Rough figures, taken from calculations and perturbed at random

monoclinic HfO2 (P21/c), Ba on Hf's site next to Mg on Hf's site / approximate HSE06 / association energy for (Ba_Hf-Mg_Hf) (q = -4) formed from Ba_Hf (q = -2) + Mg_Hf (q = -2) (energy released on pairing) -0.57 eV
wurtzite GaN (P63mc), Li on Ga's site next to Zn on Ga's site / approximate HSE06 (remark: the host may rearrange around Li_Ga–Zn_Ga(0)) / association energy for neutral defects (energy released on pairing) 1.31 eV